Estimates, from a fitted model

For each compound: ML-estimated characteristic Debye temperature [K]; ML-estimated highest optical mode frequency [cm-1]; ML-estimated atomic volume [Å³/atom]
PrFe3Se3Br24, 120 300 34
Os5Ge2.32P0.68, 287 420 14.0
GdSb12Os4 [Im-3], 262 230 23
TbFe0.8Co0.2AsS0.85, 300 350 18.5
LaPd0.92Rh0.08Zn, 202 180 22
Au2AlCe, 162 220 21
LaPtGe3, 278 240 20
BiFe5, 284 280 14.2
NbTiTaO3, 488 620 11.9
RhLaC4Si2, 499 1000 12.9
PrAl8Si1.86Au3.14 [P4/mmm], 341 390 18.0
AlGd3O, 274 350 22
Al2.394In0.266N5B2, 837 1300 9.9
SnBeAs2, 347 550 22
Ni3AlC [Pm-3m], 339 650 10.5
Zr0.7Ti0.3O2, 575 780 11.3
BPbAs, 232 730 19.9
GaRuFe2, 373 260 12.9
SnTa2C [P6_3/mmc], 299 620 15.3
Ir4Sn13Ca7, 229 230 24
PtGa3, 279 240 16.8
Zr2La9Ge12Se12S2, 282 290 23
V4SiNi, 534 420 13.0
IrCr3MgNa3F18, 362 680 12.7